To the reader: each result here is what a machine-learned model estimates the named functional would give, not a calculation or measurement. Some random noise has been added.

We consider the magnesium-on-Si substitution at the plane of contact between TiAl (L10) and Si (110) (remark: an idealized interface), for which the surrogate DFT (r2SCAN) dopant segregation energy is -2.7 eV.
In this work, the segregation energy (minimum dopant energy over interface sites minus its energy within the semiconductor) for the Pt3In/Si (110) heterointerface hosting boron on a host lattice site (remark: an idealized interface) at the surrogate DFT (r2SCAN) level is -0.7 eV.
Modelling a single scandium interstitial located at the Si (111)/Hf5Ge3 (Mn5Si3 type) boundary (remark: an idealized interface) with surrogate DFT (r2SCAN), one finds that the bulk-to-interface segregation energy is -3.2 eV.
Applied to the Ag_i defect at the plane of contact between a-Zr0.7La0.3O1.85 and Si (100) (remark: an idealized interface; a learned potential made the glass), surrogate DFT (r2SCAN) gives the segregation energy per atom (most stable interface position minus a position inside the semiconductor) as -1.2 eV.
The value we adopt for the surrogate DFT (r2SCAN) segregation energy (dopant energy at the best interface site minus that inside the semiconductor) of the PtIn2/Ge (110) heterointerface hosting interstitial niobium (remark: an idealized interface) is -2.86 eV.
The surrogate DFT (r2SCAN) value of the segregation energy (best interface site versus semiconductor bulk, negative values favour pile-up) for an interface between HfRu and Si (110) containing zinc on a host lattice site (remark: an idealized interface) is about -2.2 eV.
Applied to the W_i defect in the interfacial region of a-HfSiO4/Si (100) (remark: an idealized interface; a learned potential made the glass), surrogate DFT (r2SCAN) gives the segregation energy per atom (most stable interface position minus a position inside the semiconductor) as about 0.1 eV.
